Estimates for ideal, clean interfaces

Q: What does ML-predicted r²SCAN+rVV10 give for P63/mmc Tl(0001) on I-42d CuAlTe2(001) (remark: this method failed a lab check: work of separation)?
A: The interfacial work of separation is 0.41 J m-2.

Q: What does ML-predicted r²SCAN+rVV10 give for Ni(001) on NbC(110) (rock salt structure) (remark: this method has passed no lab check, and failed one on pairs that react)?
A: The interfacial work of separation is 4.49 J m-2.

Q: What does ML-predicted r²SCAN+rVV10 give for P-3m1 Sb2Te(0001) on Pm-3m HoTl(110)?
A: The interfacial work of separation is 1.3 J m-2.

Task: estimate the ML-predicted r²SCAN+rVV10 result for Fd-3m LiZn(100) on I4/mcm Mo5Si3(100).
Answer: interfacial work of separation 2.82 J m-2

Q: What does ML-predicted r²SCAN+rVV10 give for the Ibam Ti6Ge5(010)/P-3m1 praseodymium oxysulfide (01-11) interface (remark: this method failed a lab check: work of separation)?
A: The interfacial work of separation is 1.07 J m-2.

Task: estimate the ML-predicted r²SCAN+rVV10 result for the P4/mmm BaNb7O9(001)/Fddd titanium digermanide (010) interface.
Answer: interfacial work of separation 1.05 J m-2

Q: What does ML-predicted r²SCAN+rVV10 give for the Pm-3n Nb3Au(100)/I4/mmm NbGa3(101) interface?
A: The interfacial work of separation is 4.06 J m-2.

Q: What does ML-predicted r²SCAN+rVV10 give for P63/mmc Co(0001) on Pm-3m TbHg(100)?
A: The interfacial work of separation is 3.46 J m-2.

Task: estimate the ML-predicted r²SCAN+rVV10 result for the Fm-3m iridium(100)/Pnma lanthanum yttrium oxide (100) interface (remark: this method failed a lab check: work of separation).
Answer: interfacial work of separation 2.02 J m-2

Q: What does ML-predicted r²SCAN+rVV10 give for zirconium nitride (110) covered by rhodium(001) (remark: this method has passed no lab check, and failed one on pairs that react)?
A: The interfacial work of separation is 4.58 J m-2.

Task: estimate the ML-predicted r²SCAN+rVV10 result for the P4/nmm lanthanum fluorosulfide (001)/R-3m sodium lutetium sulfide (10-14) interface.
Answer: interfacial work of separation 1.06 J m-2

Task: estimate the ML-predicted r²SCAN+rVV10 result for the R-3m cesium dichloroiodide (01-12)/P212121 barium metasilicate (001) interface.
Answer: interfacial work of separation 0.29 J m-2